# Neural-network predictions (not simulated directly)

When Th2HfB6C3 (P6/mmm) is calculated with ML-r²SCAN, the estimated band gap is 0.00 eV.
We ran ML-r²SCAN on a dilute Te solute in Os (Im-3m) and found that its heat of solution from its element is 3.24 eV.
When GdScO$_{3}$(100) covered by TaTe$_{2}$(20-1) is calculated with ML-r2SCAN+rVV10 (remark: this method failed a lab check), the work of separation is 0.40 J/m².
We ran ML-r2SCAN+rVV10 on CsRbSiSe2O (C2/m) and found that its estimated band gap is 3.35 eV.
We ran ML-r2SCAN, quasi-harmonic to first order on Ni$_{2}$SeTe (P-6m2) and found that its mean linear thermal expansion at 300 K by r2SCAN is 15.7 10⁻⁶/K.
When a GaAs/In$_{0.0625}$Al$_{0.1875}$Ga$_{0.75}$As heterostructure, pseudomorphic on MgS$_{0.9375}$Te$_{0.0625}$(110) is calculated with ML-HSE06 + SOC (remark: this method failed a lab check), the hole barrier from the first layer into the second is 0.12 eV.
We ran ML-r2SCAN+rVV10 on amorphous Ni96Si4 oxide (remark: a learned potential made the glass) and found that its Young's modulus is 103 GPa.
When an yttrium vacancy in yttrium sulfate (Pbcn) (growth conditions most conducive to defect formation) is calculated with ML-r2SCAN with HSE06 band edges (remark: further charges may be stable), the formation energy with Fermi level in mid gap is 1.09 eV.
We ran ML-r2SCAN+rVV10 on a neutral sulfur vacancy in Pb$_{2}$MgS$_{3}$ (Immm) (under sulfur-rich conditions) and found that its formation energy is 2.78 eV.
We ran an ML model of a learned potential on a-Al$_{0.49}$Si$_{0.4}$Ti$_{0.11}$O$_{0.952}$N$_{0.535}$ and found that its density is 2.92 g/cm³.
We ran ML-r2SCAN with HSE06 band edges on an interstitial hydrogen atom in thortveitite-type indium disilicate (growth conditions most conducive to defect formation) (remark: further charges may be stable) and found that its formation energy with Fermi level in mid gap is 0.16 eV.
When a GaAs$_{1-x}$P$_{x}$ (x = 0.5625)/AlAs$_{1-x}$Sb$_{x}$ (x = 0.25) heterostructure, pseudomorphic on Si$_{0.75}$Ge$_{0.25}$(001) is calculated with ML-HSE06 + SOC (remark: this method failed a lab check), the hole barrier from the first layer into the second is -0.26 eV.
When a (010) slab of PtPd$_{8}$As$_{2}$ (Pmmm) is calculated with ML-RPBE, the adsorption energy of N by RPBE is 0.99 eV.
When Ti$_{4}$CaSr$_{3}$O$_{12}$ (Pm) is calculated with ML-HSE06, the estimated band gap is 3.63 eV.
When R-3 Mo3Te4(01-12) on Pnnm RuP2(101) is calculated with ML-r2SCAN+rVV10 with HSE06 band edges (remark: this method failed a lab check), the electron barrier is 0.53 eV.
We ran ML-PBEsol on Cd$_{2}$GaO$_{5}$B (P2/m) and found that its formation energy is -1.70 eV per atom.
We ran ML-r2SCAN and r2SCAN+rVV10 on SnCaSe$_{3}$ (Cmc2$_{1}$) and found that its static dielectric constant is 12.8.
When Y4MnNi9S6O15 (#2) is calculated with ML-r2SCAN+rVV10 (remark: without LO-TO splitting), the highest zone-center phonon frequency is 734 cm⁻¹.
We ran ML-HSE06 on ZnCdO$_{2}$ (R-3m) and found that its electronic permittivity is 4.86.
When β-Al0.75Ga1.25O3/β-AlGaO3 on β-Al0.75In0.25GaO3(−201) is calculated with an ML model of a dielectric-dependent hybrid + SOC (remark: this method failed a lab check), the electron barrier from the first layer into the second is 0.25 eV.
When Ho$_{2}$Si$_{2}$O$_{7}$ (P-1) is calculated with ML-r²SCAN, the hole mass is 11.0 m_e.
We ran ML-r2SCAN+rVV10 with HSE06 band edges on Al$_{3}$Sc(111)/X1 oxyorthosilicate-type La$_{2}$SiO$_{5}$(−101) and found that its electron barrier is 2.14 eV.
We ran ML-r²SCAN on CuZnIn2 (Amm2) and found that its plasma frequency is 8.40 eV.
When a (100) slab of In$_{2}$TeS$_{2}$ (I4$_{1}$md) is calculated with ML-r2SCAN+rVV10, the ionization potential is 5.64 eV.
We ran ML-r2SCAN+rVV10 with HSE06 band edges on antisite selenium on the indium sublattice in In$_{2}$GeSe (I-42d) (remark: further charges may be stable) and found that its transition level above valence band (+1/0) is 0.12 eV.
We ran ML-r2SCAN+rVV10 on HfHBr3 (Ima2) and found that its formation energy is -1.30 eV per atom.
When a neutral O vacancy in SnCa2O4 (P4122) (O-rich) is calculated with ML-r2SCAN+U, the formation energy is 4.91 eV.
We ran ML-r2SCAN with HSE06 band edges on TaRu on top of GaN(0001) (remark: this method failed a lab check) and found that its electron barrier is 0.80 eV.
We ran ML-RPBE on the (010) surface of CeCu2Sb2 (Cmcm) and found that its adsorption energy of C by RPBE is 3.42 eV.
We ran ML-r²SCAN on Pt$_{8}$Lu$_{2}$B (Amm2) and found that its formation energy is -0.84 eV per atom.
When IrSnCuGaCa$_{5}$ (P222$_{1}$) is calculated with ML-r²SCAN, the resistivity at 300 K is 72 μΩ cm.
When InAl$_{7}$Gd$_{7}$PrO$_{24}$ (R3) is calculated with ML-r²SCAN, the formation energy is -3.45 eV per atom.